compound	symmetry	case	theory	remark	result
amorphous Mg65Ca17Zr14B4 oxide	-	-	ML-r2SCAN+rVV10	a learned potential made the glass	E 112 GPa
a-Ga₁₆Si₁₆Te₆₈ (at.%)	-	-	ML-r2SCAN+D3	a learned potential made the glass	estimated band gap excluding tail states 1.2 eV
CsSn2Br5	I4/mcm	-	ML-r2SCAN and r2SCAN+rVV10	-	static dielectric constant 27
orthorhombic Bi₃As(BO₃)₂	Pnnm, orthorhombic	-	ML-r2SCAN0	-	ε_inf 5.8
FrBi(SO4)2	R-3	(2-1-13) surface	an ML model of the study of adsorption in HSE06 (starting from r2SCAN's structures)	-	E_ads of CO (HSE06) -0.2 eV
triclinic ZnRe₂O₈·Rb₂O	P1̄, triclinic	-	ML-r2SCANh	-	ε_inf 2.5
rhombohedral TiPtBi	R3̄m, rhombohedral	-	ML-r2SCAN+rVV10	-	B_0 67 GPa
orthorhombic BaAg₂GeSe₄	I222, orthorhombic	K substituting for Ba (K_Ba)	ML-DFT-HSE06	further charges may be stable	charge-state transition level (0/-1) referenced to the VBM 0.0 eV
triclinic YCr₂Sb₄P₇	P1̄, triclinic	-	ML-DFT-r2SCAN	-	B_0 70 GPa
ZnO(0001) covered by NiP	-	-	ML-r2SCAN with HSE06 band edges	this method failed a lab check	electron injection barrier -0.1 eV
orthorhombic NiTiS₄	Imma, orthorhombic	-	ML-DFT-HSE06	-	estimated band-gap energy 0.0 eV
tetragonal ThSiO₄	I4₁/a, tetragonal	(101) slab, from the bulk band edges	ML-DFT-r2SCAN	-	E_vac − E_VBM 6.3 eV